Output of a DFT surrogate.

When CaBeGe2N4 [I-4, No. 82] is calculated with ML-r²SCAN, the formation energy is -0.62 eV/atom. When amorphous TiO2-ZnO (molar ratio 59:41) is calculated with ML-r2SCAN with HSE06's shift (remark: a learned potential made the glass; this method failed a lab check), the predicted Tauc gap is 4.05 eV. When La4PdSn8 [Pmm2, No. 25] is calculated with ML-r²SCAN, the bulk modulus is 59 GPa. When the (110) facet of TaZr2C3 [I4/mmm, No. 139] is calculated with ML-r²SCAN, the work function is 3.43 eV.